According to ML-r2SCAN meta-GGA, a neutral missing Mg atom in CaMg3SnRh6 (space group Pmmm) (Mg-rich) has a defect formation energy (no ionic relaxation) of 3.38 eV. According to ML-r2SCAN meta-GGA, MgNiZn6 (space group P4/mmm) has a Young's modulus (Y) of 96 GPa.